# A fitted model's guesses for materials that may not exist (not simulated directly)

When Rb2Li3I5 in C2/m is calculated with ML-HSE06, the optical dielectric constant is 3.17.
We ran ML-r²SCAN on Nb4In12Cu3O31 in Pmn21 and found that its ε∞ (r2SCAN) is 5.05.
When magnesium scandium sulfide (MgSc2S4) in Pnma is calculated with ML-r²SCAN, the ε∞ (r2SCAN) is 6.07.
We ran ML-HSE06 on Sr2In4SiSb2Se14 in P21/c and found that its optical dielectric constant is 7.11.
We ran ML-r²SCAN on magnesium niobate (MgNb2O6) in P222 and found that its ε∞ (r2SCAN) is 4.86.
When Si4H7C4N9 in Cmc21 is calculated with ML-r²SCAN, the ε∞ (r2SCAN) is 2.76.
When V2W3O14 in P-43n is calculated with ML-r²SCANh, the optical dielectric constant is 4.30.
When Ba3Zr2O7 in I4/mmm is calculated with ML-r²SCANh, the optical dielectric constant is 4.06.